Surrogate-model predictions

At the ML-r2SCAN+rVV10 level, a TaO$_2$(110)/OsP$_2$(010) stack (remark: this method failed a lab check: work of separation) shows a separation work of 1.9 J/m².

According to ML-r2SCAN+rVV10, a La$_4$Ti$_3$O$_{12}$(01$\bar{1}$2)/CrBr$_3$(0001) stack has a separation work of 0.38 J/m².

According to ML-r2SCAN+rVV10, CoAl(110) on Y2Si2O7(110) (thortveitite structure) (remark: this method failed a lab check: a work of adhesion's change between two substrates) has an ideal work of separation (W$_{sep}$) of 1.03 J/m².

According to ML-r2SCAN+rVV10, a rhombohedral CuAlO$_2$(01$\bar{1}$2)/monoclinic Al$_2$O$_3$(100) stack has a separation work of 1.48 J/m².

According to ML-r2SCAN+rVV10, a V$_3$Si(100)/LiZn(100) stack has a separation work of 2.46 J/m².

According to ML-r2SCAN+rVV10, a ScB$_{12}$(110)/Ti$_3$InN(111) stack has a separation work of 4.55 J/m².

According to ML-r2SCAN+rVV10, a Li(110) coating on Sn-terminated orthorhombic perovskite-type SrSnO$_3$(010) (remark: this method failed a lab check: a work of adhesion's change between two substrates) has an ideal work of separation (W$_{sep}$) of 3.09 J/m².

According to ML-r2SCAN+rVV10, a CuS(0001)/PrHg(111) stack has a separation work of 3.17 J/m².